Surrogate-model predictions

Task: estimate the ML-r2SCAN+rVV10 result for a ZnSb(010) (Pbca)/LaSeF(10-10) (P6_3/mmc) junction.
Answer: interface separation energy 0.3 J/m²

Task: estimate the ML-r2SCAN+rVV10 result for a MoO2(100) (P2_1/c)/ThTe(111) (Pm-3m) junction.
Answer: interface separation energy 2.8 J/m²

Q: What does ML-r2SCAN+rVV10 give for a SrPd2(100) (Fd-3m)/Fe(110) (Im-3m) junction?
A: The interface separation energy is 2.6 J/m².

Q: What does ML-r2SCAN+rVV10 give for a Ta4N5(001) (I4/m)/Rh(111) (Fm-3m) junction?
A: The interface separation energy is 3.8 J/m².

Q: What does ML-r2SCAN+rVV10 give for a Ti9Se2(100) (Pbam)/YSi2(11-20) (P6/mmm) junction?
A: The interface separation energy is 2.9 J/m².

Task: estimate the ML-r2SCAN+rVV10 result for P43212 Y2Ge2O7(001) on Fm-3m PbS(100).
Answer: interface separation energy 0.6 J/m²

Task: estimate the ML-r2SCAN+rVV10 result for a Cu3Au(111) (Pm-3m)/RuAs2(010) (Pnnm) junction (remark: this method failed a lab check: work of separation).
Answer: interface separation energy 2 J/m²

Task: estimate the ML-r2SCAN+rVV10 result for a BeTe(110) (F-43m)/NaI(110) (Fm-3m) junction.
Answer: interface separation energy 0.2 J/m²

Q: What does ML-r2SCAN+rVV10 give for a film of Pb(001) on O-terminated PdCoO2(0001) (delafossite type) (remark: this method has passed no lab check, and failed one on pairs that react)?
A: The work of interfacial separation per unit area is 2.3 J/m².

Task: estimate the ML-r2SCAN+rVV10 result for a TiAl3(112) (I4/mmm)/Ir2P(110) (Fm-3m) junction.
Answer: interface separation energy 4 J/m²

Task: estimate the ML-r2SCAN+rVV10 result for R-3m Sb2Te3(0001) on I-42d CuInTe2(110).
Answer: interface separation energy 0.2 J/m²

Task: estimate the ML-r2SCAN+rVV10 result for a Co2Al9(001) (P2_1/c)/GaS(0001) (P6_3/mmc) junction (remark: this method failed a lab check: work of separation).
Answer: interface separation energy 0.6 J/m²

Task: estimate the ML-r2SCAN+rVV10 result for an YH2(110) (Fm-3m)/InF3(01-12) (R-3c) junction (remark: this method failed a lab check: work of separation).
Answer: interface separation energy 3.3 J/m²

Task: estimate the ML-r2SCAN+rVV10 result for Fe(110) on BaSO4(100) (baryte structure) (remark: this method failed a lab check: a work of adhesion's change between two substrates).
Answer: work of interfacial separation per unit area 0.7 J/m²

Q: What does ML-r2SCAN+rVV10 give for P21/m TaSe3(10-2) on Pm-3m YZn(110)?
A: The interface separation energy is 1.9 J/m².

Q: What does ML-r2SCAN+rVV10 give for a LiZn(111) (Fd-3m)/PdAs2(111) (Pa-3) junction?
A: The interface separation energy is 2.3 J/m².

Task: estimate the ML-r2SCAN+rVV10 result for a Ba2ZnBi2(011) (Ibam)/Ba2ZrO4(110) (I4/mmm) junction.
Answer: interface separation energy 0.7 J/m²

Q: What does ML-r2SCAN+rVV10 give for a MgMoN2(0001) (P6_3/mmc)/WSe2(0001) (P6_3/mmc) junction?
A: The interface separation energy is 1 J/m².

Q: What does ML-r2SCAN+rVV10 give for a TiO2(110) (P4_2/mnm)/P(010) (Cmce) junction?
A: The interface separation energy is 0.3 J/m².

Q: What does ML-r2SCAN+rVV10 give for a CoPt(001) (P4/mmm)/CdF2(111) (Fm-3m) junction (remark: this method failed a lab check: work of separation)?
A: The interface separation energy is 1.1 J/m².

Task: estimate the ML-r2SCAN+rVV10 result for a Co2FeAl(111) (Fm-3m)/Sr2PdO3(101) (Immm) junction (remark: this method failed a lab check: work of separation).
Answer: interface separation energy 2 J/m²

Task: estimate the ML-r2SCAN+rVV10 result for a Pt6Si5(001) (P2_1/m)/Pd2B(010) (Pnnm) junction.
Answer: interface separation energy 2.8 J/m²

Q: What does ML-r2SCAN+rVV10 give for a Hf5Te4(110) (I4/m)/TaIr3(100) (Pm-3m) junction?
A: The interface separation energy is 2.8 J/m².

Task: estimate the ML-r2SCAN+rVV10 result for a LaS(100) (Fm-3m)/Pd2Si(11-21) (P-62m) junction.
Answer: interface separation energy 1.8 J/m²